Pd2Y2Ca (#189) / ML-DFT (r2SCAN) / shear elastic modulus 16.0 GPa
MgCaLi2I2Br4 (#2) / ML-hybrid DFT (HSE06) / estimated E_g 5.11 eV
TlY7N7 (P4/mmm), (112) surface / ML-DFT (r2SCAN) / E_surf 1.18 J/m^2
β-Ga0.75Al1.25O3/β-Ga0.5Al1.5O3 interface, coherently strained to (−201)-oriented β-Al0.5Ga1.5O3 / an ML model of a dielectric-dependent hybrid + SOC (remark: this method failed a lab check) / ΔE_c (β-Al1.5Ga0.5O3 relative to β-Al1.25Ga0.75O3) 0.18 eV
Sr2Y3Mg3B4Rh18 (#166) / ML-DFT (r2SCAN) / formation energy per atom -0.58 eV per atom
Sn2Fe7NbB3 (#62) / ML-DFT (r2SCAN) / estimated E_g 0.00 eV
Zr5As2Te4 (#12) / ML-DFT (r2SCAN) / estimated E_g 0.00 eV
Ti3GaNdPb2SrO12 (#1) / ML-DFT (r2SCAN) / shear elastic modulus 65 GPa
GaGeCN (P31m) / ML-DFT (r2SCAN) / K_0 194 GPa
Si12H40C18I3N4 (#4) / ML-r2SCAN+rVV10 / formation energy per atom -0.25 eV per atom
BaO(100)/RbErS2(10-11) heterostructure / ML-r2SCAN+rVV10 with HSE06 band edges (remark: 4f levels left out) / ΔE_v (BaO relative to RbErS2) 1.55 eV
Zr4Y2Se2N5 (#164) / ML-DFT (r2SCAN) / shear elastic modulus 93 GPa